# Machine-learning estimates for materials that may not exist (not simulated directly)

ML-r2SCAN meta-GGA gives Co<sub>5</sub>SnSe<sub>8</sub> (cobalt tin selenide) (space group F-43m, No. 216) (remark: without LO-TO splitting) a highest zone-center phonon of 281 cm-1. ML-r2SCAN meta-GGA gives Ca<sub>3</sub>La<sub>8</sub>CdPt<sub>4</sub>O<sub>20</sub> (space group P-1, No. 2) (remark: without LO-TO splitting) a highest zone-center phonon of 635 cm-1. ML-r2SCANh predicts that Li<sub>2</sub>SnGeS<sub>4</sub> (space group Cm, No. 8) (remark: without LO-TO splitting) has a highest zone-center phonon of 422 cm-1. ML-r2SCAN meta-GGA predicts that BaY(BO<sub>3</sub>)<sub>2</sub> (space group C2/c, No. 15) (remark: without LO-TO splitting) has a highest zone-center phonon of 1267 cm-1. ML-r2SCAN meta-GGA gives CuHfZr3Ta3O16 (space group P1) (remark: without LO-TO splitting) a highest zone-center phonon of 847 cm-1. ML-r2SCAN meta-GGA predicts that Ca2Ni4Ir2N (space group P2/m) (remark: without LO-TO splitting) has a highest zone-center phonon of 698 cm-1. ML-r2SCAN meta-GGA gives AlGa<sub>3</sub>IBr<sub>8</sub>F<sub>3</sub> (space group Pnna, No. 52) (remark: without LO-TO splitting) a highest zone-center phonon of 656 cm-1. ML-r2SCAN meta-GGA predicts that Si10Ge5PbF64 (space group Pca21) (remark: without LO-TO splitting) has a highest zone-center phonon of 970 cm-1. ML-r2SCAN meta-GGA predicts that Sr<sub>9</sub>Al<sub>4</sub>In<sub>2</sub>Si<sub>9</sub> (strontium aluminum indium silicide) (space group P6<sub>3</sub>/m, No. 176) (remark: without LO-TO splitting) has a highest zone-center phonon of 399 cm-1. ML-r2SCAN meta-GGA predicts that CaY<sub>2</sub>Si<sub>2</sub>S<sub>8</sub> (space group Cc, No. 9) (remark: without LO-TO splitting) has a highest zone-center phonon of 572 cm-1. ML-r2SCAN+rVV10 gives Be4Cd2Te3Se3 (space group I-4m2) (remark: without LO-TO splitting) a highest zone-center phonon of 533 cm-1. ML-r2SCAN meta-GGA predicts that α-CdCrO<sub>4</sub> (remark: without LO-TO splitting) has a highest zone-center phonon of 990 cm-1. ML-r2SCAN meta-GGA predicts that LiMg<sub>2</sub>IO<sub>6</sub> (space group R3, No. 146) (remark: without LO-TO splitting) has a highest zone-center phonon of 736 cm-1. ML-r2SCAN meta-GGA predicts that ZnSnAsP (space group Cc, No. 9) (remark: without LO-TO splitting) has a highest zone-center phonon of 334 cm-1. ML-r2SCAN+U predicts that ZnP(CO<sub>3</sub>)<sub>2</sub> (space group R-3, No. 148) (remark: without LO-TO splitting) has a highest zone-center phonon of 1483 cm-1. ML-r2SCAN meta-GGA predicts that BiPS<sub>4</sub> (space group P2<sub>1</sub>/m, No. 11) (remark: without LO-TO splitting) has a highest zone-center phonon of 598 cm-1.